Surrogate-model predictions

| Compound | Symmetry | System | Functional | Binding energy (positive if they attract) (N_O(0) + N_O(+2) → N_O–N_O(+2)) [eV] |
|---|---|---|---|---|
| monoclinic HfO2 | P21/c | N on O's site next to N on O's site | ML-predicted DFT-HSE06 | 3.17 |